These calculated values have been blurred a little, so none is exact

Within approximate HSE, interstitial vanadium diffusion in ZnTe (+2 charge state, unpaired electrons: 3) (remark: The search reached its limit of time before it had tried every likely hop, so a lower path is likelier than usual) is found to have a barrier to long-range migration in three dimensions of 1.52 eV.
A defect pair of a F substitutional on O and an Y substitutional on Hf in hafnon (HfSiO₄) was studied in approximate HSE, where its transition level ε(1+/0) measured from the VBM equals 0.32 eV.
Vacancy-assisted diffusion of substitutional C on O sites in MgO (-2 charge state) was studied in approximate r²SCAN, where its barrier to long-range migration in three dimensions equals 4.86 eV.
A defect pair of a Na substitutional on Zn and a Zn vacancy in ZnO was studied in approximate HSE (remark: a level of Na_Zn may be missing), where its association energy (> 0 is attractive) for Na_Zn¹⁻ + V_Zn¹⁻ -> (Na_Zn–V_Zn)²⁻ equals -0.32 eV.
Within approximate r²SCAN, interstitial Ag diffusion in rutile GeO₂ (+2 charge state, unpaired electrons: 1) is found to have a migration energy along [0 0 1] of 0.08 eV.
Interstitial Cl diffusion in ZnSe (-1 charge state) was studied in approximate r²SCAN, where its barrier to long-range migration in three dimensions equals 1.47 eV.
A defect pair of a F substitutional on O and interstitial H in monoclinic HfO₂ was studied in approximate HSE, where its association energy (> 0 is attractive) for F_O¹⁺ + Hᵢ¹⁺ -> (F_O–Hᵢ)²⁺ equals 0.17 eV.
Within approximate r²SCAN, interstitial Ru diffusion in anatase TiO₂ (+4 charge state, unpaired electrons: 2) is found to have a barrier to long-range migration in three dimensions of 1.33 eV.
Interstitial H in β-Si₃N₄ was studied in approximate HSE, where its transition level ε(1+/1-) measured from the VBM equals 3.54 eV.
Interstitial C diffusion in hexagonal La₂O₃ (-2 charge state) was studied in approximate r²SCAN, where its energy barrier for migration within the (0 0 1) plane equals 1.84 eV.
Within approximate HSE, a N substitutional on O in ordered Hf₀.₅Zr₀.₅O₂ (Pc, No. 7) (modeled as an ordered alloy) (remark: the host may rearrange around N_O(+7); N_O(+7) may not be converged; the host may rearrange around N_O(+5); N_O(+5) may not be converged) is found to have a transition level ε(7+/5+) measured from the VBM of 0.75 eV.
Within approximate HSE, a defect pair of a B substitutional on Al and a Be substitutional on Al in AlN is found to have a transition level ε(0/1-) measured from the VBM of 1.28 eV.
Within approximate r²SCAN, Sb migration by the interstitial mechanism in Y3Al5O12 (Ia-3d) (garnet, charge -1) (remark: In r2SCAN a form with the displaced host atom further from the guest, or the host further rearranged, lies up to 0.4 eV below the lowest compact form; The lowest form's or the saddle's largest moves, in the smaller cell and then in HSE06, add up to over 0.8 Å, so HSE06's value is less sure) is found to have a barrier to long-range migration in three dimensions of 0.47 eV.
Within approximate HSE, a defect pair of a C substitutional on Al and a Ca substitutional on Al in α-Al₂O₃ (R3̄c, No. 167) is found to have a transition level ε(2-/3-) measured from the VBM of 6.43 eV.
Within approximate r²SCAN, interstitial Ti diffusion in fluorite-type CaF₂ (+2 charge state, unpaired electrons: 2) is found to have a barrier to long-range migration in three dimensions of 3.03 eV.
A defect pair of a P substitutional on C and interstitial H in 4H-SiC (P6₃mc, No. 186) was studied in approximate HSE, where its association energy (> 0 is attractive) for P_C¹⁺ + Hᵢ¹⁻ -> (P_C–Hᵢ)⁰ equals 1.06 eV.